# Output of a DFT surrogate for possibly hypothetical materials (not first-principles results)

When GePtZn2 [I4/mmm] is calculated with ML-DFT-r2SCAN, the unscreened plasma energy of free electrons is 6.01 eV. We ran ML-DFT-r2SCAN on AlCu2In2 [Immm] and found that its colour CIELAB (L*) is 89.9. We ran ML-r2SCAN+rVV10 on Ni4Sc15Sb5S48 [P-3m1] and found that its states at Fermi level with spin-orbit coupling is 0.125 per eV per atom. When GaCsC9SbSi [Cm] is calculated with ML-r2SCAN+rVV10, the states at Fermi level is 0.136 per eV per atom.